ML estimates for real and hypothetical materials (not calculations)

Calculations on CeO7Pa2 (space group R-3m, No. 166) with ML-r²SCAN+rVV10 yield an average lattice thermal conductivity κ_L at 300 K without isotope scattering (Boltzmann transport equation, r2SCAN) of 7.5 W/mK.

Calculations on a P63/mmc Lu(10-10) contact on P4/nmm CaHI(001) with ML-r²SCAN+rVV10 with HSE06 band edges (remark: this method failed a lab check) yield an electron Schottky barrier of 0.41 eV.

With ML-r²SCAN+U, with HSE06's ε∞, we obtain for AuCsCuLiO2 (space group Pm, No. 6) a low-frequency dielectric constant of 7.5.

Calculations on Pm-3m YAg(110) on P3221 SiO2(01-11) with ML-r²SCAN+rVV10 (remark: this method failed a lab check) yield a work of separation per unit area of 2.35 J/m2.

With ML-r2SCAN, we obtain for amorphous Fe51Ta14Y10Zr25 alloy (remark: a learned potential made the glass; the modulus is about 15% above a fully relaxed glass's) a Young's modulus of 85 GPa.

Calculations on the (001) surface of NaAlSi (space group P4/nmm) with ML-r²SCAN+rVV10 yield a WF of 2.16 eV.

Calculations on ZrNb4SbAs7 (space group P-3) with ML-r²SCAN+D4, from the Fermi surface yield a mean plasma frequency of 2.33 eV.

Calculations on Rb2S3Th (space group C2/m, No. 12) with ML-HSE06 yield a predicted bandgap of 3.89 eV.

Calculations on the (12-31) surface plane of CuLiO4PRb (space group P32, No. 145) with ML-r2SCAN yield an ionization potential of 3.77 eV.

Calculations on Pd(100)/Bi2Te3 monolayer with ML-r²SCAN+rVV10 with HSE06 band edges (remark: this method failed a lab check) yield an electron Schottky barrier of -0.38 eV.

With ML-r2SCAN, we obtain for the (110) surface plane of Ru2TiY (space group Fm-3m, No. 225) a WF of 3.73 eV.

With ML-HSE06, we obtain for As2Li3Na2Rb (space group R-3m, No. 166) a predicted bandgap of 1.22 eV.

Calculations on the (111) surface plane of BiCa2O6Ta (space group Cmc21, No. 36) with ML-PBEsol yield an ionization potential of 5.17 eV.

Calculations on Cs2VBr5 (space group I4mm) with ML-r²SCAN+U+rVV10 and PBEsol+U yield a high-frequency relative permittivity of 3.40.

With ML-r²SCAN+rVV10, we obtain for a P4/mbm V3B2(100)/Pm-3m CsPbF3(100) junction (remark: this method failed a lab check) a work of separation per unit area of 2.02 J/m2.

Calculations on the (211) surface plane of ordered Ti0.25Hf0.75N (space group Pm-3m, No. 221) with ML-r2SCAN yield an adsorption energy of NH3 calculated with the r²SCAN functional of -1.35 eV.

Calculations on amorphous Al57Si38Y5 oxynitride with 40% N with ML-r2SCAN (remark: a learned potential made the glass) yield a per-atom formation energy of -2.27 eV atom⁻¹.

Calculations on ZrAg on Ge(001) with ML-r2SCAN yield an interfacial energy of -0.78 J/m2.

With ML-HSE06 + SOC, we obtain for In0.5625Ga0.4375As0.875P0.125/Al0.25Ga0.75As0.9375Sb0.0625, strained to GaAs0.75P0.25 (001) (remark: this method failed a lab check) a valence band offset E_v(In0.5625Ga0.4375As0.875P0.125) − E_v(Al0.25Ga0.75As0.9375Sb0.0625) of 0.15 eV.

Calculations on the (101) surface plane of CdHg2Li2Te4 (space group I-42m, No. 121) with ML-r²SCAN+rVV10 yield an ionization potential of 5.36 eV.

With an ML model of a learned potential, we obtain for amorphous Y52Se48 oxynitride with 30% N a density (d) of 4.77 g/cm³.

With ML-r²SCAN with HSE06's shift, we obtain for amorphous Si45Ba44Al11 oxynitride with 35% N (remark: a learned potential made the glass; this method failed a lab check) a predicted Tauc band gap of 3.94 eV.

Calculations on amorphous Si51Sc28Ti21 oxynitride with 11% N with ML-r2SCAN (remark: a learned potential made the glass) yield a predicted energy gap including band tails of 2.66 eV.

Calculations on the (001) surface of NbMoSi2Sb2 (space group P4mm) with an ML model of the study of adsorption in HSE06 (starting from r²SCAN's structures) yield a HSE06 ΔE_ads(Cl) of -0.27 eV.